{"formula": "interface of AlAsP (31.25% P) with AlGaAs (43.75% Al), coherently strained to (110)-oriented GaAs", "xc": "ML-HSE06 + spin-orbit coupling", "remark": "this method failed a lab check", "conduction band offset of Al0.4375Ga0.5625As with respect to AlAs0.6875P0.3125 [eV]": 0.37}